Surrogate-model predictions

With surrogate HSE06, we obtain for the C_N-F_N complex in BN in F-43m (remark: shallow levels aren't counted) a transition level above valence band (+1/0) of 4.22 eV.

Calculations on W on the Al site beside substitutional S on the N sublattice in 2H-AlN with ML-estimated HSE06 yield a complex binding energy with E_F at the valence band's top of -1.7 eV.